Estimates for ideal, clean interfaces

ML-r²SCAN+rVV10 predicts that Fe (110) on top of Ti-ended Ti5Si3 (0001) (Mn5Si3 type) (remark: this method has passed no lab check, and failed one on pairs that react) has a work of separation of 4.16 J/m².
ML-r²SCAN+rVV10 gives a Rh (111) [Fm-3m]/Ti3AlC2 (0001) [P6_3/mmc] stack a work of separation of 6 J/m².